Learned estimates of DFT results for known or invented materials (not simulated directly):

Calculations on a film of Sb (0001) on MgGa2O4 (001) with ML-r2SCAN+rVV10 with HSE06 band edges yield a Schottky barrier height for electrons of 1.91 eV.

Calculations on a film of Rh (001) on baddeleyite-structured ZrO2 (001) with ML-r2SCAN+rVV10 with HSE06 band edges yield a Schottky barrier height for electrons of 1.76 eV.

Calculations on Ag(001) on GeO2(110) (rutile structure) with ML-r2SCAN+rVV10 with HSE06 band edges yield a Schottky barrier height for electrons of 0.42 eV.

With ML-r2SCAN+rVV10 with HSE06 band edges, we obtain for a film of La (001) on SrO (001) a Schottky barrier height for electrons of 0.60 eV.

With ML-r2SCAN+rVV10 with HSE06 band edges, we obtain for a film of Rh (001) on Li3PO4 (010) a Schottky barrier height for electrons of 4.42 eV.

Calculations on a film of Co (0001) on MgTiO3 (0001) with ML-r2SCAN+rVV10 with HSE06 band edges yield a Schottky barrier height for electrons of 2.14 eV.

Calculations on a film of CuPd (110) on Ta2O5 (110) with ML-r2SCAN+rVV10 with HSE06 band edges yield a Schottky barrier height for electrons of 2.17 eV.

Calculations on Pt(111) on C(111) (diamond structure) with ML-r2SCAN+rVV10 with HSE06 band edges yield a Schottky barrier height for electrons of 3.94 eV.

With ML-r2SCAN+rVV10 with HSE06 band edges, we obtain for a film of Ni (111) on KBr (110) a Schottky barrier height for electrons of 2.10 eV.

Calculations on a film of RuAl (110) on AlN (10−10) with ML-r2SCAN+rVV10 with HSE06 band edges yield a Schottky barrier height for electrons of 3.08 eV.

With ML-r2SCAN+rVV10 with HSE06 band edges, we obtain for a film of CuZn (110) on AlN (10−10) a Schottky barrier height for electrons of 3.08 eV.

Calculations on a film of RuAl (110) on NaTaO3 (001) with ML-r2SCAN+rVV10 with HSE06 band edges yield a Schottky barrier height for electrons of 0.34 eV.

With ML-r2SCAN+rVV10 with HSE06 band edges, we obtain for Tl(0001) on Zr-ended CaZrO3(010) (orthorhombic perovskite structure) a Schottky barrier height for electrons of 1.99 eV.

Calculations on a film of Pd (111) on BaO-terminated BaSnO3 (001) with ML-r2SCAN+rVV10 with HSE06 band edges yield a Schottky barrier height for electrons of 0.45 eV.

With ML-r2SCAN+rVV10 with HSE06 band edges, we obtain for a film of RuAl (110) on LiGaO2 (010) a Schottky barrier height for electrons of 1.39 eV.

Calculations on a film of Os (0001) on Ta2O5 (100) with ML-r2SCAN+rVV10 with HSE06 band edges yield a Schottky barrier height for electrons of 1.35 eV.

Calculations on a film of Bi (0001) on LiCl (001) with ML-r2SCAN+rVV10 with HSE06 band edges yield a Schottky barrier height for electrons of 3.97 eV.

Calculations on a film of Rh (001) on CaCO3 (10−14) with ML-r2SCAN+rVV10 with HSE06 band edges yield a Schottky barrier height for electrons of 4.00 eV.

With ML-r2SCAN+rVV10 with HSE06 band edges, we obtain for a film of Au (001) on LaPO4 (010) a Schottky barrier height for electrons of 4.28 eV.

With ML-r2SCAN+rVV10 with HSE06 band edges, we obtain for a film of Zn (0001) on diamond-structured C (111) a Schottky barrier height for electrons of 3.74 eV.

Calculations on a film of Zn (0001) on Si2N2O (010) with ML-r2SCAN+rVV10 with HSE06 band edges yield a Schottky barrier height for electrons of 4.06 eV.

With ML-r2SCAN+rVV10 with HSE06 band edges, we obtain for a film of Ir (001) on La2SiO5 (−101) a Schottky barrier height for electrons of 3.43 eV.

With ML-r2SCAN+rVV10 with HSE06 band edges, we obtain for a film of Re (0001) on LaAlO3 (10−14) a Schottky barrier height for electrons of 1.54 eV.

With ML-r2SCAN+rVV10 with HSE06 band edges, we obtain for Tl(0001) on Hf-ended SrHfO3(101) (orthorhombic perovskite structure) a Schottky barrier height for electrons of 2.36 eV.